The numbers that follow are not calculations or measurements: all are machine-learned estimates of what the specified method would give. Some random noise has been added.

If estimated hybrid DFT (HSE06) is used for O substituting for S as a nearest neighbour of an added Pd atom on top of the layer in ML WS2, the resulting binding energy (drop in energy from two distant neutral defects to one neutral pair) is about 0.8 eV.
This section concerns the Mn_i defect attached to a monovacancy with four Te substituted in its first shell in diamond-cubic Ge (Fd-3m), whose interstitial binding energy (relative to the existing neutral cluster and a distant neutral interstitial, positive if bound) in estimated hybrid DFT (HSE06) is 1.5 eV.
This section concerns Fe at an interstitial site added to the vacancy-centred C4V cluster in diamond cubic Si (Fd-3m), whose attachment energy (one extra neutral interstitial joining a neutral cluster, positive if bound) in estimated hybrid DFT (HSE06) is 1.6 eV.
Method: estimated DFT (r2SCAN); property: segregation energy (energy change on moving the dopant from inside the semiconductor to its most stable interface site); structure: an interstitial Cu atom at the Si(110) face beneath a layer of Yb (remark: an idealized interface); value: -1.89 eV.
Estimated DFT (r2SCAN) puts the bulk-to-interface segregation energy for one Fe atom in an interstitial position located at the Ge(110)/Hf boundary (remark: an idealized interface) at -2.5 eV.
